Rough figures, taken from calculations and perturbed at random.

Applied to substitutional Si on the Ga site at the InAs/GaSb(001) interface (1.33×10¹⁴ cm⁻²), approximate HSE06 gives the segregation energy (from the interior of GaSb) as about -0.06 eV.
Estimated segregation energy from the bulk for substitutional B on Si site 1 of plane 5, with 4 Si nearest neighbors, in sample 1 of an amorphous Ti0.50Si0.50 contact to Si (approximate r2SCAN (VASP, relaxed, k points: 4)): -0.43 eV.
What does approximate r2SCAN+rVV10 with HSE06 band edges give for the conduction offset (film less substrate) of a Sr2NI (10-14)/TiNiSn (110) heterostructure? 0.69 eV.
For B in place of Ge or Si at the interface of Si0.5Ge0.5 on Si(110) (1.19×10¹⁴ per cm²) (remark: the alloy is an ordered stand-in), the partition energy (inside Si0.5Ge0.5 less inside Si) expected from approximate r2SCAN is -0.34 eV.
Going by approximate HSE06, the binding energy (positive if they attract) (between neutral defects) for the complex formed by an aluminum atom occupying a zirconium lattice site and an yttrium atom occupying a hafnium lattice site in ordered Hf0.5Zr0.5O2 (Pc, alloy in an ordered configuration) should be 1.1 eV.
The segregation energy (from the interior of InP) obtained with approximate r2SCAN for Cu as an interstitial at the interface of In0.5Ga0.5As on InP(001) (1.43×10¹⁴ per cm²) is about -0.09 eV.
With exchange and correlation described by approximate r2SCAN+rVV10 with HSE06 band edges, the conduction offset (film less substrate) for a MgSe (100)/PtAs2 (100) heterostructure is 1.5 eV.
Within approximate HSE06, the binding energy (positive if they attract) (between neutral defects) for the complex formed by a carbon atom occupying a silicon lattice site and a tin atom occupying a germanium lattice site in zinc blende Si0.5Ge0.5 (F-43m, alloy in an ordered configuration) (remark: C_Si–Sn_Ge(0) can rearrange into a lower defect; C_Si(0) can rearrange into a lower defect; Sn_Ge(0) can rearrange into a lower defect) comes to about 0.0 eV.
The approximate HSE06 value of the migration barrier (along [0 0 1]) for interstitial carbon (C_i) diffusion in rutile TiO2 (P42/mnm, charge state +4) is about 0.68 eV.
In approximate r2SCAN, the binding energy (positive if they attract) (Ca_Al(-1) + v_Al(-3) → Ca_Al–v_Al(-4)) associated with the complex formed by a calcium atom occupying an aluminum lattice site and an aluminum vacancy in AlN (remark: Ca_Al–v_Al(-4) may not be converged; Ca_Al–v_Al can rearrange into a lower defect; v_Al can rearrange into a lower defect) is -0.4 eV.
For Cu alloyed with Ru (T = 600 K), the segregation energy at the deepest site expected from approximate r2SCAN is -0.4 eV.
Next is V(110) on Al2O3(11−20) (corundum structure), where approximate r2SCAN+rVV10 with HSE06 band edges puts the electron barrier at 2.6 eV.
For a CaMg2N2 (10-11)/ZnCN2 (110) heterostructure, we find the approximate r2SCAN+rVV10 with HSE06 band edges valence offset (film less substrate) to be about 1.61 eV.
Approximate HSE06 migration barrier (in all three dimensions) for migration of the Ca_In–V_In pair in InP (charge state -4) (remark: The guest and the vacancy have formal charges of one sign, so they may repel, and be kept together only by the definition): about 1.6 eV.
The approximate r2SCAN functional places the metastable transition level above valence band (0/-1) for the complex formed by an oxygen vacancy and a hydrogen interstitial defect in wurtzite BeO at 5.9 eV.
In this work, the metastable transition level below conduction band (0/-1) for Al on Si's site next to Y on Hf's site in HfSiO4 (I41/amd) at the approximate HSE06 level is about 6.8 eV.
Applied to a SbI3/GaSe van der Waals heterostructure, approximate r2SCAN+rVV10 with HSE06 band edges gives the electron barrier from the lower sheet into the upper as -0.79 eV.
